Surrogate-model predictions

We ran ML-HSE06 hybrid DFT on a N–Mn defect pair (N_O–Mn_i) in baddeleyite-type hafnium oxide and found that its E_b for N_O^- + Mn_i^0 ⇌ (N_O–Mn_i)^- (isolated defects minus complex) is 0.21 eV.

We ran ML-HSE06 hybrid DFT on a B–B defect pair (B_Al–B_Al) in alpha-alumina and found that its E_b for B_Al^0 + B_Al^+ ⇌ (B_Al–B_Al)^+ (isolated defects minus complex) is 0.94 eV.

We ran ML-estimated HSE06 hybrid DFT on a Be–Sn defect pair (Be_Si–Sn_Si) in β-silicon nitride [P6_3/m] and found that its E_b for E_F at midgap (isolated defects minus complex) is 0.13 eV.

When a Zn–Zn defect pair (Zn_i–Zn_i) in wurtzite zinc oxide [P6_3mc] is calculated with estimated HSE06 hybrid DFT, the E_b for E_F at the VBM (isolated defects minus complex) is -1.61 eV.

When an Ag–Ni defect pair (Ag_Al–Ni_i) in wurtzite aluminum nitride is calculated with ML-predicted HSE06 hybrid DFT, the E_b for Ag_Al^- + Ni_i^+ ⇌ (Ag_Al–Ni_i)^0 (isolated defects minus complex) is 2.02 eV.

When an Ag–Te defect pair (Ag_Ti–Te_O) in anatase titanium dioxide is calculated with surrogate HSE06 hybrid DFT, the E_b for E_F at the CBM (isolated defects minus complex) is 0.66 eV.

We ran ML-estimated HSE06 hybrid DFT on P on Si's site next to Zr on Si's site in HfSiO4 [I41/amd] and found that its E_b for neutral defects (isolated defects minus complex) is 0.48 eV.

When a Sr–H defect pair (Sr_Ga–H_i) in zinc-blende gallium arsenide [F-43m] is calculated with ML-HSE06 hybrid DFT, the E_b for E_F at the VBM (isolated defects minus complex) is 0.76 eV.

When a Ga–Pt defect pair (Ga_Si–Pt_Si) in 4H-silicon carbide is calculated with surrogate HSE06 hybrid DFT, the E_b for Ga_Si^- + Pt_Si^2- ⇌ (Ga_Si–Pt_Si)^3- (isolated defects minus complex) is -0.8 eV.

When an In–Mn defect pair (In_Si–Mn_i) in diamond cubic silicon [Fd-3m] is calculated with ML-HSE06 hybrid DFT, the E_b for In_Si^- + Mn_i^2+ ⇌ (In_Si–Mn_i)^+ (isolated defects minus complex) is 1.15 eV.

We ran ML-HSE06 hybrid DFT on an As–La defect pair (As_N–La_Ga) in hexagonal gallium nitride and found that its E_b for neutral defects (isolated defects minus complex) is -0.29 eV.

We ran ML-estimated HSE06 hybrid DFT on a Te–Zr defect pair (Te_O–Zr_In) in bixbyite indium oxide and found that its E_b for Fermi level at the host's own trapped hole's level (isolated defects minus complex) is -1.53 eV.

When In on B's site next to O on N's site in h-BN [P63/mmc] is calculated with ML-estimated HSE06 hybrid DFT, the E_b for In_B^0 + O_N^0 ⇌ (In_B–O_N)^0 (isolated defects minus complex) is 3.07 eV.

We ran ML-predicted HSE06 hybrid DFT on a Nb–Si defect pair (Nb_La–Si_O) in A-type lanthanum oxide and found that its E_b for Nb_La^2+ + Si_O^0 ⇌ (Nb_La–Si_O)^2+ (isolated defects minus complex) is 1.62 eV.

We ran ML-estimated HSE06 hybrid DFT on a F–Re defect pair (F_O–Re_Zr) in monoclinic zirconia and found that its E_b for F_O^+ + Re_Zr^0 ⇌ (F_O–Re_Zr)^+ (isolated defects minus complex) is -0.01 eV.

When a vacancy of Zn next to interstitial Be in InGaZnO4 [P2/m] (an ordered alloy) is calculated with ML-estimated HSE06 hybrid DFT, the E_b for V_Zn^0 + Be_i^2+ ⇌ (V_Zn–Be_i)^2+ (isolated defects minus complex) is 1.77 eV.